Surrogate-model predictions

[estimated HSE06] cubic InP [F-43m], Be on In's site next to C on P's site: binding energy (positive if they attract) (Fermi level at the valence band's top) = 0.4 eV
[estimated HSE06] corundum (Al2O3), Co_i-H_i pair: binding energy when E_F lies at mid-gap = 0.07 eV
[ML-estimated HSE06] hafnon (HfSiO4), complex of a Mg_Hf substitution and a missing oxygen atom: energy gain upon Mg_Hf(-2) + v_O(-2) → Mg_Hf–v_O(-4) = -1.6 eV
[ML-HSE06] zinc-blende GaSb, 1NN complex of F at a site normally held by Sb with Al occupying one Ga site: binding energy (positive if they attract) (Al_Ga(0) + F_Sb(0) → Al_Ga–F_Sb(0)) = 0.55 eV
[surrogate HSE06] hexagonal La2O3 [P-3m1], vacancy left by a missing O atom adjacent to an extra Cl atom between lattice sites: binding energy (positive if they attract) (v_O(+2) + Cl_i(-1) → v_O–Cl_i(+1)) = 1.57 eV
[ML-HSE06] β-Ga2O3, nearest-neighbor pair of a Mn interstitial and a Cl_i interstitial: complex binding energy for total charge -1 = 0.48 eV
[estimated HSE06] 4H-SiC, nearest-neighbor pair of Ge substituting for Si and Ba in place of one Si atom: fixed-charge binding energy (q = -1) = 0.04 eV
[ML-estimated HSE] monoclinic hafnium oxide [P21/c], vanadium at an interstitial site next to Ti at the Hf position: binding energy (positive if they attract) (Fermi level at the conduction band's bottom) = -0.08 eV
[surrogate HSE06] 2H-WS2, one Al atom in place of a host W atom next to the Cr_i defect: binding energy (attraction positive) for Al_W(-2) + Cr_i(+1) → Al_W–Cr_i(-1) = 2.65 eV
[estimated HSE06] zinc-blende GaP, As occupying one Ga site paired with Ni at an interstitial site at nearest-neighbour distance: binding energy (positive if they attract) (Fermi level at the conduction band's bottom) = 0.47 eV
[estimated HSE06] HfZrO4 [Pc], interstitial oxygen beside lanthanum in place of one zirconium atom, an ordered alloy: complex binding energy with E_F at the host's own trapped hole's level = 0.57 eV
[ML-predicted HSE06] anatase TiO2 [I41/amd], H at an interstitial site directly beside the Sc-on-Ti substitution: pair binding energy for a Fermi level at mid-gap = 0.1 eV